Q: What does ML-r2SCAN meta-GGA give for Ni4PtTi (P6/mmm, #191)?
A: The Drude plasma energy ħΩ_p is 3.38 eV.